A fitted model's guesses for known or invented materials (not calculations).

With ML-GGA-PBEsol, we obtain for V2CoIr in P4/mmm, no. 123 a formation energy of -0.35 eV per atom.